ML estimates for real and hypothetical materials (not simulated directly).

crystal	space group	system	functional	result
LaScMgSn2	Pn-3, No. 201	-	ML-r2SCAN	shear modulus 34 GPa
LiNpF6(5 1 0) surface	C2/m, No. 12	from the bulk band edges	ML-HSE06	ionization potential 9.8 eV
TiO2(110) (P42/mnm) covered by Sr2B2O5(001) (P21/c), lattice match 2	-	-	ML-r2SCAN+rVV10 with HSE06 band edges	valence offset (film less substrate) -0.5 eV
Hf4Te5S	P-3m1, No. 164	-	ML-r2SCAN	shear modulus 28 GPa